Estimates, from a fitted model

# ML-estimated thermal conductivity k [W/(m K)]; ML-estimated bulk modulus K [GPa]; ML-estimated shear modulus [gigapascals]; ML-estimated heat of formation [eV/atom]; ML-estimated Debye temperature [K]
ZrTa0.15B2.85, 52 233 215 -0.9 840
CeFe10Mo2, 6.4 160 71 -0.03 360
CdAg2SnSe4, 0.80 45.4 13.1 -0.38 170
Lu1.8Cr1.2Si4, 3.89 124 83 -0.57 410
AgAs0.4O1.6 (P21/c, No. 14), 1.35 68 12.1 -0.9 190
Sr2Ge0.29Si0.71, 0.77 31.3 18.3 -0.47 240
MnTaS3, 4.52 66 38.8 -1.2 260
NbCu3Se0.84S3.16, 2.97 44.3 26.8 -0.69 280
NaAs2, 1.32 25.6 12.7 -0.32 220
CuTeBiCl2, 0.71 37.9 14.3 -0.63 170
Br4VTe8, 0.60 20.1 9.7 -0.31 140
Cd2Ge2Sn3As6, 1.63 56 24.8 -0.10 220
In0.6Ga0.4Cu0.55Ag0.4Te2, 1.53 42.1 19.0 -0.32 190
SnIrN (F-43m), 18.6 211 92 -0.05 330
DyNI, 3.09 37.1 22.9 -1.6 180
Mg8SiSn3, 3.84 44.9 36.6 -0.26 390